# Values estimated by a neural network (not calculations)

Calculations on Sr$_2$PtLa (space group Amm2) with ML-r2SCAN yield a cohesive energy of 3.89 eV atom⁻¹. Calculations on ScAuSb$_2$ (space group P$\bar{3}$m1) with ML-r2SCAN yield a cohesive energy of 3.66 eV atom⁻¹. With ML-r2SCAN, we obtain for Cu2TaNb2O8 (space group P-1) a cohesive energy of 6.30 eV atom⁻¹. Calculations on Nb2CrIn2Au (space group Amm2) with ML-r2SCAN yield a cohesive energy of 4.13 eV atom⁻¹. With ML-r2SCAN, we obtain for LaPdHN (space group P4/nmm) a cohesive energy of 4.59 eV atom⁻¹. Calculations on Zr$_3$Ni$_4$As$_4$ (space group Immm) with ML-r2SCAN yield a cohesive energy of 5.12 eV atom⁻¹. Calculations on YTaO$_4$ (space group P2/c) with ML-r2SCAN yield a cohesive energy of 7.43 eV atom⁻¹. With ML-r2SCAN, we obtain for YGa$_7$V$_{24}$O$_{72}$ (space group P$\bar{1}$) a cohesive energy of 5.75 eV atom⁻¹.